Estimated by a model fitted to DFT

Crystal, Symmetry, System, Functional, Result
cuprite (Cu2O), -, N(O)-Be(Cu) associate, estimated HSE06, E_bind (energy released on pairing) for neutral defects 2.06 eV
4H-SiC, P63mc, Na(i)-Mn(i) associate, surrogate HSE06, E_bind (energy released on pairing) for Mn(i)^0 + Na(i)^+ ⇌ (Mn(i)–Na(i))^+ 0.39 eV
β-Ga2O3, -, O(i)-C(Ga) associate, ML-HSE06, E_bind (energy released on pairing) for C(Ga)^2+ + O(i)^+ ⇌ (C(Ga)–O(i))^3+ 0.99 eV
Si, -, Ni(i)-Li(i) associate, ML-estimated HSE06, E_bind (energy released on pairing) for Li(i)^+ + Ni(i)^0 ⇌ (Li(i)–Ni(i))^+ 0.08 eV
alpha-quartz SiO2, -, F(i)-Cu(i) associate, surrogate HSE06, E_bind (energy released on pairing) for neutral defects 5.87 eV
baddeleyite-type HfO2, -, Sn(Hf)-P(Hf) associate, surrogate HSE06, E_bind (energy released on pairing) for P(Hf)^3- + Sn(Hf)^2- ⇌ (P(Hf)–Sn(Hf))^5- -0.45 eV
cubic Y2O3, Ia-3, Y(i)-Cl(O) associate, surrogate HSE06, E_bind (energy released on pairing) for Cl(O)^0 + Y(i)^+ ⇌ (Cl(O)–Y(i))^+ 0.54 eV
wurtzite GaN, P63mc, Re on Ga's site next to a vacancy of N, estimated HSE06, E_bind (energy released on pairing) for Re(Ga)^- + V(N)^+ ⇌ (Re(Ga)–V(N))^0 2.01 eV
AlAs, -, Li(i)-Ta(Al) associate, surrogate HSE06, E_bind (energy released on pairing) for Ta(Al)^0 + Li(i)^+ ⇌ (Ta(Al)–Li(i))^+ 0.25 eV
ZnO, -, Li(i)-Be(Zn) associate, surrogate HSE06, E_bind (energy released on pairing) for neutral defects 0.21 eV
monoclinic ZrO2, P21/c, S on O's site next to Si on Zr's site, ML-estimated HSE06, E_bind (energy released on pairing) for S(O)^2+ + Si(Zr)^0 ⇌ (S(O)–Si(Zr))^2+ 1.89 eV
rutile (TiO2), -, Fe(i)-In(Ti) associate, ML-predicted HSE06, E_bind (energy released on pairing) for In(Ti)^0 + Fe(i)^3+ ⇌ (In(Ti)–Fe(i))^3+ 0.32 eV